A fitted model's guesses (not simulated directly):

Calculations on the (100) surface of MgAl2S4 in Fd-3m with ML-RPBE yield a ΔE_S (RPBE) of 0.66 eV.